Values estimated by a neural network for known or invented materials.

PoSe3(010) slab (space group Cmcm, #63) | ML-r²SCAN | adsorption energy of COOH calculated with the r²SCAN functional 0.3 eV
Hf2Co3Ru3C4(0001) slab (space group P6/mmm, #191) | ML-RPBE | Ead of H using RPBE -0.6 eV
Ag2InGaO4 (space group I-4), (110) surface | an ML model of the study of adsorption in HSE06 (starting from r²SCAN's structures) | ΔE_ads(OH) at the HSE06 level 1.1 eV
ordered Zr0.5Ti0.5Nb(111) slab (space group Cmmm, #65) | ML-RPBE | RPBE adsorption energy of CO -2.7 eV
In3TaS4(110) slab (space group I-43m, #217) | ML-r²SCAN | r2SCAN-calculated hydrogen adsorption energy ΔE_H 1.2 eV
YNi3Cu9(001) slab (space group C2/m, #12) | ML-RPBE | RPBE adsorption energy of CH3 0.6 eV
Ti2Fe3Sn(0001) slab (space group P63/mmc, #194) | ML-RPBE | Ead of H using RPBE -0.7 eV
ScSbO4 (space group P2/c), (010) surface | ML-RPBE | Ead of H using RPBE -0.2 eV
Ir2Bi3(01-12) slab (space group R-3c, #167) | ML-r²SCAN | adsorption energy of CO calculated with the r²SCAN functional -1.9 eV
Rb4BeP2(10-10) slab (space group R-3m, #166) | an ML model of the study of adsorption in HSE06 (starting from r²SCAN's structures) | ΔE_ads(CO) at the HSE06 level -0.5 eV
ordered Hf0.25Ti0.75(0001) slab (space group P63/mmc, #194) | ML-BEEF-vdW, on RPBE's structures | E_ads(H) from BEEF-vdW -1.1 eV
Pt5SnSi(001) slab (space group P4/mmm, #123) | an ML model of the study of adsorption in HSE06 (starting from r²SCAN's structures) | ΔE_ads(H2O) at the HSE06 level -0.4 eV
TiHfC(001) slab (space group P4/nmm, #129) | ML-RPBE | Ead of O using RPBE -3.0 eV
C7H6N4Zn(110) slab (space group C2/c, #15) | ML-RPBE | RPBE adsorption energy of CO 0.0 eV
Ga11O15N(001) slab (space group P1, #1) | an ML model of the study of adsorption in HSE06+D4 (starting from r²SCAN's structures) | fluorine adsorption energy E_ads at the HSE06-D4 level 0.9 eV
ErPdTl(10-10) slab (space group P-62m, #189) | an ML model of the study of adsorption in HSE06+D4 (starting from r²SCAN's structures) | E_ads of CO (HSE06+D4) -1.6 eV
Mg4ZnO5 (space group C2/m), (201) surface | an ML model of the study of adsorption in HSE06 (starting from r²SCAN's structures) | HSE06-calculated fluorine adsorption energy ΔE_F 1.5 eV
Au3In2Si (space group Cmcm), (021) surface | ML-RPBE | RPBE adsorption energy of OH -0.5 eV
CaRuO3(O2) (space group C2/m, #12), (001) surface plane | ML-RPBE | Ead of H using RPBE -1.4 eV
Li4SnGeO6 (space group C2), (20-1) surface | ML-r²SCAN | r2SCAN-calculated fluorine adsorption energy ΔE_F 0.8 eV
PdRh3(117) slab (space group P4/mmm, #123) | ML-r²SCAN | r2SCAN-calculated hydrogen adsorption energy ΔE_H -0.7 eV
Co3Cd2As(110) slab (space group P4132, #213) | an ML model of the study of adsorption in HSE06+D4 (starting from r²SCAN's structures) | E_ads of H2O (HSE06+D4) -0.6 eV
LaMo6S8(10-17) slab (space group R-3, #148) | ML-RPBE | Ead of H using RPBE 0.2 eV
ScAlCO(10-10) slab (space group P3m1, #156) | ML-RPBE | RPBE adsorption energy of CO -1.3 eV
Nb3CoC (space group Cmcm), (010) surface | ML-r²SCAN | r2SCAN-calculated hydrogen adsorption energy ΔE_H -1.1 eV
RbTa14Si14N35(0001) slab (space group P3, #143) | ML-RPBE | Ead of O using RPBE 1.3 eV
Na3Ca2NbO6 (space group Fddd), (111) surface | ML-RPBE | RPBE adsorption energy of CO -0.7 eV
SnGaSb (space group P3212), (0001) surface | ML-r²SCAN | r2SCAN-calculated hydrogen adsorption energy ΔE_H 0.2 eV
Li2SnI6(2-1-12) slab (space group P-31m, #162) | an ML model of the study of adsorption in HSE06 (starting from r²SCAN's structures) | HSE06-calculated hydrogen adsorption energy ΔE_H 0.3 eV
Ba10PdSN3 (space group C2/m), (11-2) surface | an ML model of the study of adsorption in HSE06+D4 (starting from r²SCAN's structures) | E_ads of OH (HSE06+D4) -2.2 eV
Rb2ZrF6 (space group P-3m1), (10-12) surface | an ML model of the study of adsorption in HSE06+D4 (starting from r²SCAN+rVV10's structures) | hydrogen adsorption energy E_ads at the HSE06-D4 level 1.8 eV
FeCo2B (space group Pnma), (110) surface | ML-r²SCAN | adsorption energy of H2O calculated with the r²SCAN functional -0.7 eV